Machine-learning estimates, not calculations

LaCuO3 (11-20) covered by NbB (010) / ML-estimated r2SCAN+rVV10 / interfacial work of separation: 5.36 J m-2
cubic ZrO2 (111) covered by NdGa2 (0001) / ML-estimated r2SCAN+rVV10 (remark: this method failed a lab check: work of separation) / interfacial work of separation: 1.44 J m-2
BP (100) covered by CdZnTe2 (112) [zincblende (110)] / ML-estimated r2SCAN+rVV10 / interfacial work of separation: 1.27 J m-2
YNiSb (110) covered by CoSb3 (110) / ML-estimated r2SCAN+rVV10 / interfacial work of separation: 2.12 J m-2
ScAlN2 (110) [wurtzite (10-10)] covered by Ta (100) / ML-estimated r2SCAN+rVV10 (remark: this method failed a lab check: work of separation) / interfacial work of separation: 2.6 J m-2
Rb2HgO2 (001) covered by BaSnO3 (100) / ML-estimated r2SCAN+rVV10 / interfacial work of separation: 1.67 J m-2
C2/m Hf2Te(001) on Fm-3m Ir(110) / ML-estimated r2SCAN+rVV10 / interfacial work of separation: 3.38 J m-2
P21/c SrBiO3(010) on R3m GeTe(11-20) / ML-estimated r2SCAN+rVV10 / interfacial work of separation: 1.45 J m-2
CoSn (10-10) covered by Y3Ge4 (001) / ML-estimated r2SCAN+rVV10 / interfacial work of separation: 2.37 J m-2
Ca (111) bonded to zircon-structured YPO4 (100) / ML-estimated r2SCAN+rVV10 (remark: this method failed a lab check: a work of adhesion's change between two substrates) / interfacial work of separation: 1.06 J m-2
P-62m Pt2Ge(10-11) on F-43m InSb(100) / ML-estimated r2SCAN+rVV10 (remark: this method failed a lab check: work of separation) / interfacial work of separation: 1.72 J m-2
Rb2Se (110) covered by Cu2WS4 (001) / ML-estimated r2SCAN+rVV10 / interfacial work of separation: 0.27 J m-2
P21/c MoO2(010) on P-3m1 Ta2C(01-11) / ML-estimated r2SCAN+rVV10 / interfacial work of separation: 2.57 J m-2
trigonal La2O3 (0001) covered by TaS2 (0001) / ML-estimated r2SCAN+rVV10 (remark: this method failed a lab check: work of separation) / interfacial work of separation: 0.69 J m-2
KPrS2 (10-14) covered by Ti2C (100) / ML-estimated r2SCAN+rVV10 (remark: this method failed a lab check: work of separation) / interfacial work of separation: 1.11 J m-2
Ti3AlN (100) covered by FeCo (110) / ML-estimated r2SCAN+rVV10 / interfacial work of separation: 3.99 J m-2
Li2O (111) covered by YPt3 (111) / ML-estimated r2SCAN+rVV10 (remark: this method failed a lab check: work of separation) / interfacial work of separation: 1.12 J m-2
Ir (111) bonded to fluorite-structured BaF2 (110) / ML-estimated r2SCAN+rVV10 (remark: this method failed a lab check: a work of adhesion's change between two substrates) / interfacial work of separation: 0.5 J m-2
UO3 (100) covered by TiGa3 (112) / ML-estimated r2SCAN+rVV10 (remark: this method failed a lab check: work of separation) / interfacial work of separation: 1.46 J m-2
PbTe (100) covered by NbP (103) / ML-estimated r2SCAN+rVV10 (remark: this method failed a lab check: work of separation) / interfacial work of separation: 0.72 J m-2
Nb3B2 (100) covered by Nb2Se3 (10-1) / ML-estimated r2SCAN+rVV10 / interfacial work of separation: 1.98 J m-2
Au (110) covered by ZrGe2 (021) / ML-estimated r2SCAN+rVV10 / interfacial work of separation: 2.23 J m-2
Ru5Si3 (010) covered by SrSn (111) / ML-estimated r2SCAN+rVV10 / interfacial work of separation: 2.41 J m-2
Pmn21 WTe2(001) on Fm-3m MgO(100) / ML-estimated r2SCAN+rVV10 (remark: this method failed a lab check: work of separation) / interfacial work of separation: 0.38 J m-2
YSb (100) covered by YAg (111) / ML-estimated r2SCAN+rVV10 / interfacial work of separation: 1.53 J m-2
ZnTe (110) covered by MgGeAs2 (001) / ML-estimated r2SCAN+rVV10 / interfacial work of separation: 0.72 J m-2
TaB2 (10-11) covered by Be (0001) / ML-estimated r2SCAN+rVV10 / interfacial work of separation: 2.7 J m-2
TiGa3 (112) covered by Nb3Sn (110) / ML-estimated r2SCAN+rVV10 / interfacial work of separation: 4.15 J m-2
P63/mcm Hf5Ge3(10-10) on Pnma PtSi(101) / ML-estimated r2SCAN+rVV10 / interfacial work of separation: 3.81 J m-2
SrS2 (112) covered by Y2BiO2 (103) / ML-estimated r2SCAN+rVV10 (remark: this method failed a lab check: work of separation) / interfacial work of separation: 0.96 J m-2
Cu2GeTe3 (010) covered by V3Ge (110) / ML-estimated r2SCAN+rVV10 / interfacial work of separation: 3.36 J m-2
Au (100) covered by 1T'-MoTe2 (001) / ML-estimated r2SCAN+rVV10 / interfacial work of separation: 0.97 J m-2